None of the values below was calculated or measured; each is a machine-learned estimate of what the named method would yield. Some random noise has been added.

Question: For the Cl_i defect at the interface that SiGe(110) forms with W (remark: an idealized interface), what is the segregation energy (dopant energy at the best interface site minus that inside the semiconductor) in ML-predicted r2SCAN? Answer: -2.4 eV.
Our ML-predicted r2SCAN estimate of the segregation energy (best interface site versus semiconductor bulk, negative values favour pile-up) for a single Bi atom replacing Ge at the junction of V and Ge(001) (remark: an idealized interface) is -1.69 eV.
For Cu(111) in contact with Si-ended W5Si3(110) (W5Si3 structure) across an interface containing 3.0 atoms/nm² of Cl (remark: this method has passed no lab check, and failed one on pairs that react), the ML-predicted r2SCAN+rVV10 work of separation (relaxed separated slabs minus the joined interface, per unit area, with the impurity on its preferred side) is 1.2 J/m2.
Turning to a single Cd atom replacing Si as a nearest neighbour of substitutional Ge on the Si site in Si, the ML-predicted HSE06 neutral-pair binding energy (positive when the pair is more stable than its separate neutral parts) amounts to 0.1 eV.
For a system consisting of a film of Au(111) on baryte-type BaSO4(100) with S impurities at 7.8e14 cm⁻² at the interface (remark: this method failed a lab check: a work of adhesion's change between two substrates), the ML-predicted r2SCAN+rVV10 relaxed work of adhesion is 0.3 J/m2.
In this work, the interface segregation energy (lowest-energy interface site minus semiconductor bulk site) for Zn at an interstitial site at the interface of Si(001) with an overlayer of amorphous Sn0.6Zn0.4O1.6 (remark: an idealized interface; a learned potential made the glass) at the ML-predicted r2SCAN level is about -2.20 eV.
With the ML-predicted r2SCAN+rVV10 functional, the relaxed interfacial work of separation for the CuAu(101)-on-TiSi2(010) (C49 structure) interface carrying a sheet density of 2.4e14 S atoms per cm² (remark: this method has passed no lab check, and failed one on pairs that react) works out to about 1.73 J/m².
The short answer is that the ML-predicted HSE06 binding energy (cost of moving the two defects far apart, all species neutral) for Al occupying one B site adjacent to one P atom in place of a host B atom in BAs (F-43m) is about 0.5 eV.
Checked the ML-predicted r2SCAN work of adhesion (energy per area to part the interface into relaxed surfaces, leaving the impurity where the energy is lower) for a film of Cu(111) on aluminium diboride-type MgB2(10-11) with 8.9e14 atoms/cm² of Mn at the interface (remark: not checked against measurements) and got about 2.8 J/m2.
For reference, the ML-predicted HSE06 defect-pair binding energy (all species neutral, positive for attraction) for the nearest-neighbour pair of one B atom in an interstitial position and an extra Zr atom between lattice sites in Si (Fd-3m) is 1.66 eV.
For reference, the ML-predicted HSE06 capture energy (drop in energy on adding one neutral interstitial to the neutral cluster) for a monovacancy with three C substituted in its first shell in Ge (Fd-3m) after capturing interstitial Cu is 3.12 eV.
ML-predicted r2SCAN bulk-to-interface segregation energy for Se substituting for Si at an interface site in the Cu2As/Si(001) stack (remark: an idealized interface): about -0.6 eV.
Property: binding energy (separated minus paired, all defects neutral); system: a vacant Se site as a nearest neighbour of the Ta-on-Zn substitution in ZnSe (F-43m); ML-predicted HSE06 value: about 1.3 eV.
